| compound | space group | functional | hole mass [m_e] |
|---|---|---|---|
| Al2BiSb | Pmc21 | ML-DFT-r2SCAN | 0.4 |
| C10H14Sn2Br2N4Te2 | P21/c | ML-r²SCAN+rVV10 | 2.1 |
| C10H22Br6Ga2Se2 | P-1 | ML-r²SCAN+rVV10 | 5 |
| RbBaBr3 | Pnma | ML-r²SCAN+rVV10 | 7 |